Estimates, from a fitted model

Columns: ML-estimated characteristic Debye temperature [K]; ML-estimated mean atomic volume [Å³ per atom]; ML-estimated melting point [kelvin]; ML-estimated total thermal conductivity [W/(m K)]
YP2: 408 20.0 1713 3.45
Hf3Fe3Sb5: 280 19.54 1536 4.89
MgSb: 248 27.2 999 2.90
Fe$_{0.15}$Ni$_{0.85}$: 454 11.06 1613 110
Lu$_{3}$In: 181 26.6 1634 12.2
PrZnGa: 310 22.3 1363 10.6
Ca₂MnH₆ (space group P3̄m1, #164): 555 10.15 1250 4.43
Ba$_{2}$Co$_{2}$NiSe$_{2}$O$_{2}$: 234 18.46 1498 2.22
Si6As: 519 20.1 1352 17.1
Lu$_{0.3}$Sc$_{0.7}$FeSi (space group No. 62): 416 15.54 1751 4.26
Au0.596Pd0.4Si0.6024Ge0.4016 (space group P63/mmc): 229 16.83 960 21.5
PrGe2N3: 438 14.44 1563 5.4
V$_{3}$Bi: 305 15.84 1594 5.4
SrGaNb3Si7: 522 16.39 1815 8.3
Y$_{2}$ZrCuAs$_{4}$Pd$_{3}$ (space group No. 6): 276 18.10 1661 3.99
Gd$_{0.6}$Yb$_{0.4}$Ni$_{4}$Ga: 322 13.81 1475 13.7
YIO: 223 24.0 1705 3.53
MnAuBi$_{3}$: 107 26.6 685 7.2
ZrP$_{0.8}$S$_{1.2}$: 390 18.24 1711 8.3
HoTlSi4: 281 19.49 1185 18.8
RbSb2O6 (space group Fd-3m): 395 14.77 1624 4.98
HfRu$_{2}$Si$_{2}$: 355 14.94 2276 20.6
NdAlGe3: 271 20.5 1080 13.8
NaCd$_{3}$Zr$_{4}$O$_{12}$: 453 12.83 1918 2.39
Pr$_{5}$Mn$_{4}$: 177 25.4 972 1.31
NaAl$_{0.99}$Ga$_{0.01}$Si: 376 21.3 1046 4.18
Ti3CrC2: 654 11.85 2295 16.6
SrAs$_{2}$Pd: 263 22.0 1328 12.3
F$_{2}$: 157 15.15 78.0 2.33
LuSi$_{2}$Ru: 344 16.40 1960 9.8
ZnFe$_{2}$S$_{3}$: 302 18.60 1453 3.86
TbCuGa: 309 19.01 1349 18.2